crystal; symmetry; case; theory; remark; result
K₂PdTeSe; Imm2, no. 44; -; ML-r2SCAN+rVV10; -; electron band mass 0.57 m_0
strontium metaantimonate; P321, no. 150; (30-32) surface plane; ML-r2SCAN; -; VBM depth below vacuum 6.52 eV
vanadium chromium nickel silicide VCrNi₂Si₂; P2₁/m, no. 11; (001) surface plane; ML-PBEsol; -; work function Φ 4.47 eV
Rh (001) on top of MoO₂ (100); -; -; ML-r2SCAN+rVV10; this method failed a lab check; ideal work of separation 2.33 J/m²
C₁₆H₁₂N₈O₂; P-1, no. 2; -; ML-HSE06; -; estimated energy band gap 3.45 eV
intermetallic Co₇Pt; Im-3m, no. 229; (100) surface plane; ML-r2SCAN; -; surface energy per unit area 2.46 J/m²
copper niobium sulfide; P-43m, no. 215; Cl_S center; ML-HSE06; further charges may be stable; ε(+/0) − Ev 1.69 eV
intermetallic La₃ZrAl₈; R3m, no. 160; (0001) surface plane; ML-r2SCAN; -; work function Φ 2.83 eV
amorphous B58Si23Hf19 oxide; -; -; ML-r2SCAN; a learned potential made the glass; static dielectric constant ε0 5.57
monoclinic barium magnesium disilicate; -; K_Ba center; ML-HSE06; further charges may be stable; acceptor ionization energy (0/-) 0.69 eV
P3121 Te(10-10) on F-43m DyNiSb(110); -; -; ML-r2SCAN+rVV10; this method failed a lab check; ideal work of separation 1.47 J/m²
Be₈Cd₄Se₉S₃; Cc, no. 9; temperature: 300; ML-r2SCAN+rVV10; -; mean κ_lat at 300 K with no phonon–isotope scattering (r2SCAN phonon BTE) 7.2 W/m·K
Li₂Mn(BO₃)₂; R-3, no. 148; -; ML-r2SCAN+U; -; bulk modulus K 109 GPa
V₇Ni₁₄Ag₇Bi₂Se₂₉; P-42m, no. 111; -; ML-r2SCAN; -; shear modulus 16.1 GPa
beryllium manganese oxide Be₂MnO₄; R-3, no. 148; (10-11) surface plane; ML-r2SCAN; -; surface energy per unit area 1.60 J/m²
silver cadmium gallium sulfide AgCd₂GaS₄; I-42m, no. 121; Pt_Ga center; ML-HSE06; further charges may be stable; acceptor ionization energy (0/-) 1.31 eV
barium titanium lead oxide BaTi₁₅Pb₁₅O₄₉; P-42m, no. 111; -; ML-r2SCAN; -; electron band mass 1.71 m_0
kesterite Ag₂ZnSnTe₄; -; Sb_Te center; ML-DD-RSH-CAM; further charges may be stable; acceptor ionization energy (0/-) 0.32 eV
zinc gallium mercury selenide Zn₂Ga₆HgSe₁₈; Cc, no. 9; (010) surface plane; an ML model of the study of adsorption in HSE06+D4 (starting from r2SCAN+rVV10's structures); -; adsorption energy ΔE_S calculated with HSE06+D4 0.25 eV
Al₀.₈B₀.₂OxNy glass (N/(N+O) = 0.16); -; -; ML-r2SCAN with HSE06's shift; "a learned potential made the glass; this method failed a lab check"; estimated Tauc band gap 5.41 eV
Se₇₀Ge₂₇As₃ glass; -; -; an ML model of a learned potential; -; density (d) 3.89 g/cm³
TiN (001) on top of LiGaO₂ (010); -; -; ML-r2SCAN+rVV10 with HSE06 band edges; -; n-SBH 0.76 eV
Nb₃Ru gate electrode on a-SiO₂; -; -; ML-r2SCAN; a learned potential made the glass; unrelaxed interfacial separation energy per unit area 2.06 J/m²
KNaLaBiO₅; P-1, no. 2; V_O center; ML-DD-RSH-CAM; further charges may be stable; ε(+/0) − Ev 2.77 eV